Predictions of a model fitted to DFT for real and hypothetical materials:

We ran ML-r²SCAN+rVV10 on CsKTaAgSe₄ [P4̄2₁m, #113] (at T = 300 K) and found that its tunnelling percent of conductivity is 26.4.

When Ti₃GeO₈ [Amm2, #38] (at T = 300 K) is calculated with ML-r²SCAN, the tunnelling percent of conductivity is 9.6.

When Ba2Zn2SbPO [Cm] (at 300 K) is calculated with ML-r²SCAN, the tunnelling percent of conductivity is 5.4.

When NaLiSc₂F₈ [P2₁/c, #14] (at T = 300 K) is calculated with ML-r²SCAN, the tunnelling percent of conductivity is 32.5.

We ran ML-r²SCAN on Na₂Mo₃S₄ [P1̄, #2] (at T = 300 K) and found that its tunnelling percent of conductivity is 12.8.

We ran ML-r²SCAN+U on PtTi₄(PO₄)₆ [R3̄, #148] (at T = 300 K) and found that its tunnelling percent of conductivity is 38.9.

We ran ML-r²SCAN on Ho₃ScO₆ [R3̄, #148] (at T = 300 K) and found that its tunnelling percent of conductivity is 3.9.

We ran ML-r²SCAN+U on MoMnCd₄O₈ [F4̄3m, #216] (at T = 300 K) and found that its tunnelling percent of conductivity is 9.0.

When ordered SrS₀.₅Se₀.₅ [R3̄m, #166] (at T = 300 K) is calculated with ML-r²SCAN+rVV10, the tunnelling percent of conductivity is 0.8.

We ran ML-r²SCAN+rVV10 on Hg₃YScSe₆ [R3̄c, #167] (at T = 300 K) and found that its tunnelling percent of conductivity is 23.5.

We ran ML-r²SCAN on InRuO₃ [P1̄, #2] (at T = 300 K) and found that its tunnelling percent of conductivity is 2.4.

When Ge₂P₃PtS₁₂ [R3, #146] (at T = 300 K) is calculated with ML-r²SCAN+rVV10, the tunnelling percent of conductivity is 7.8.

We ran ML-r²SCAN+rVV10 on CsNdZnTe3 [Cmcm] (at 300 K) and found that its tunnelling percent of conductivity is 8.5.

We ran ML-r²SCAN+U on Sr₄CrNbO₈ [Cmmm, #65] (at T = 300 K) and found that its tunnelling percent of conductivity is 11.5.

We ran ML-r²SCAN on CsLi2BS3 [Pnma] (at 300 K) and found that its tunnelling percent of conductivity is 35.6.

When CaAu2Se2S2O16 [C2/m] (at 300 K) is calculated with ML-r²SCAN, the tunnelling percent of conductivity is 10.7.

When NaSr₂NH₂ [Pnma, #62] (at T = 300 K) is calculated with ML-r²SCAN, the tunnelling percent of conductivity is 8.6.

When Bi₂CoTiO₆ [R3, #146] (at T = 300 K) is calculated with ML-r²SCAN+U, the tunnelling percent of conductivity is 21.2.

We ran ML-r²SCAN on ordered TiSe₁.₅S₁.₅ [Pm, #6] (at T = 300 K) and found that its tunnelling percent of conductivity is 2.0.

When Sr₂Zn₂AsPO [Cm, #8] (at T = 300 K) is calculated with ML-r²SCAN, the tunnelling percent of conductivity is 4.4.

When Ca2ScTiGe2O9F [P1] (at 300 K) is calculated with ML-r²SCAN, the tunnelling percent of conductivity is 23.9.

We ran ML-r²SCAN on Li₃₃AgO₁₅ [I4/mmm, #139] (at T = 300 K) and found that its tunnelling percent of conductivity is 31.7.

When Ba2MgF6 [P-3m1] (at 300 K) is calculated with ML-r²SCAN, the tunnelling percent of conductivity is 15.2.

When MgBeSiB₅ [Cmce, #64] (at T = 300 K) is calculated with ML-r²SCAN, the tunnelling percent of conductivity is 4.3.

We ran ML-r²SCAN+U on Zn3Sb4O6F6 [R3] (at 300 K) and found that its tunnelling percent of conductivity is 27.7.

We ran ML-r²SCAN+rVV10 on Zn₂CoNi₃P₆O₂₁ [P312, #149] (at T = 300 K) and found that its tunnelling percent of conductivity is 17.8.

When SrY2O4 [Fd-3m] (at 300 K) is calculated with ML-r²SCAN, the tunnelling percent of conductivity is 3.6.

We ran ML-r²SCAN+rVV10 on Cs₂AgTaSe₄ [Fddd, #70] (at T = 300 K) and found that its tunnelling percent of conductivity is 23.5.

When LiSi₃O₆ [Cmmm, #65] (at T = 300 K) is calculated with ML-r²SCAN+U, the tunnelling percent of conductivity is 12.9.

When Ba₂Bi₂IO₄F [Cmcm, #63] (at T = 300 K) is calculated with ML-r²SCAN, the tunnelling percent of conductivity is 9.4.

We ran ML-r²SCAN on AgGaCr₄O₈ [Cmmm, #65] (at T = 300 K) and found that its tunnelling percent of conductivity is 3.9.

When AgAlBi₄Te₈ [F4̄3m, #216] (at T = 300 K) is calculated with ML-r²SCAN, the tunnelling percent of conductivity is 20.0.